Estimates from a network trained on simulations for known or invented materials

Crystal  Symmetry  Theory  Result
Al2 Ga2 Zn15  R-3m  ML-r2SCAN, quasi-harmonic to first order  mean linear thermal expansion at 300 K by r2SCAN 22 10⁻⁶/K
Ag3 Li1 Mo6 Te8  P-1  ML-r2SCAN  shear modulus 20 GPa